Estimates, from a fitted model

Columns: ML-estimated Debye temperature Θ_D [K]; ML-estimated thermal conductivity κ [W/(m K)]; ML-estimated volume per atom [Å³/atom]; ML-estimated heat of formation [eV/atom]; ML-estimated highest phonon frequency [wavenumbers]
Ca<sub>0.98</sub>Fe<sub>3.5</sub>Ru<sub>0.5</sub>Sb<sub>12.08</sub>: 290 1.53 23 -0.19 260
Sc3Fe5O12: 606 7.8 11.0 -2.54 719